Machine-learning estimates, not calculations

4H-carborundum, boron at the carbon position paired with bromine at the carbon position; surrogate HSE06; pair binding energy (isolated defects minus complex) for B$_\text{C}^{-}$ + Br$_\text{C}^{0}$ -> (B$_\text{C}$-Br$_\text{C}$)$^{-}$: 0.39 eV
monoclinic hafnium(IV) oxide [P2$_{1}$/c], fluorine at the oxygen position paired with silicon at the oxygen position; surrogate HSE06 (remark: shallow levels aren't counted); E(5+/7+) - E$_{VBM}$: 1.79 eV